Source of all values: a machine-learned model estimating the named method's output, not calculations or measurements. Some random noise has been added.

If you need the relaxed work of separation (cost per unit area of detaching the film, with the impurity on the more favourable face) for a layer of Nb(110) on a substrate of Ti2N(111) (anti-rutile structure) with 13.2 atoms of carbon per square nanometre sandwiched between them (remark: not checked against measurements), ML-predicted r²SCAN gives 2.6 J/m².
The predicted film-substrate work of separation (including relaxation, with the impurity remaining on the surface where it is more stable) for CoAl(110)/TiSi2(111) (C54 structure) with a sheet density of 7.8e14 sulfur atoms per cm² between film and substrate (remark: this method has passed no lab check, and failed one on pairs that react), using ML-predicted r²SCAN+rVV10, is about 1.3 J/m².
As for the Ru(0001)/GeO2(0001) (quartz structure) junction incorporating 11.9 hydrogen atoms per square nanometre (remark: this method failed a lab check: a work of adhesion's change between two substrates), the relaxed work of separation with ML-predicted r²SCAN+rVV10 comes out at 1.3 J/m².
If ML-predicted r²SCAN+rVV10 is used for the Pd(001)-on-PtCoO2(01-12) (delafossite structure) interface carrying 4.3 manganese atoms per square nanometre (remark: this method has passed no lab check, and failed one on pairs that react), the resulting film-substrate work of separation (including relaxation, with the impurity remaining on the surface where it is more stable) is 2.5 J/m².
This section concerns Cu(111) deposited over 1.3e15 atoms/cm² of oxygen on Li2SiO3(100) (lithium metasilicate structure) (remark: this method failed a lab check: a work of adhesion's change between two substrates), whose relaxed work of separation (impurity left on the energetically preferred surface) in ML-predicted r²SCAN+rVV10 is 1.02 J/m².
Within the ML-predicted r²SCAN+rVV10 approximation, the relaxed work of adhesion for NiAl(110) on CoSi(001) (FeSi structure) with 0.45 ML of chlorine where the two meet (remark: this method has passed no lab check, and failed one on pairs that react) takes the value 0.6 J/m².
Method: ML-predicted r²SCAN+rVV10; property: relaxed work of separation; structure: the Ir(001)/ZrSiO4(100) (zircon structure) junction incorporating fluorine at an areal density of 10.1 nm^-2 (remark: this method failed a lab check: a work of adhesion's change between two substrates); value: 1.47 J/m².
Within ML-predicted r²SCAN, the relaxed separation energy per unit area for the interface between Pt(001) and Re-ended ReB2(0001) (rhenium diboride structure) containing titanium at a dose of 6.9e14 cm^-2 (remark: not checked against measurements) comes to about 4.47 J/m².
Question: For the Pd(001)/Al2O3(11-20) (corundum structure) interface after the addition of 1.4e15 fluorine atoms per square centimetre (remark: not checked against measurements), what is the interfacial work of separation (both surfaces relaxed, impurity retained by the one that binds it more strongly) in ML-predicted r²SCAN? Answer: about 1.97 J/m².
We report the ML-predicted r²SCAN impurity-modified work of separation for the NiAl(110)-on-N-ended Ta2N(-12-11) (ε-Fe2N structure) interface carrying phosphorus at 9.8 atoms per nm² (remark: not checked against measurements) as 1.4 J/m².
For a system consisting of In(101) on Mo-ended Mo2B(001) (CuAl2 structure) with a sheet density of 7.6e14 boron atoms per cm² where the two meet (remark: not checked against measurements), the ML-predicted r²SCAN relaxed separation work is about 1.61 J/m².
Method: ML-predicted r²SCAN; property: film-substrate work of separation (including relaxation, with the impurity remaining on the surface where it is more stable); structure: Ru(0001) on PdCoO2(01-12) (delafossite structure) with carbon impurities at 2.9e14 cm⁻² where the two meet (remark: not checked against measurements); value: 1.94 J/m².
Going by ML-predicted r²SCAN+rVV10, the relaxed separation work for the interface between Pt(111) and ZrO2(001) (baddeleyite structure) containing a sheet density of 1.2e15 magnesium atoms per cm² (remark: this method failed a lab check: a work of adhesion's change between two substrates) should be 1.80 J/m².
The predicted relaxed work of separation (cost per unit area of detaching the film, with the impurity on the more favourable face) for Ca(001) deposited over carbon impurities at 3.4e14 cm⁻² on Ga2O3(100) (β-gallia structure) (remark: this method failed a lab check: a work of adhesion's change between two substrates), using ML-predicted r²SCAN+rVV10, is 1.0 J/m².
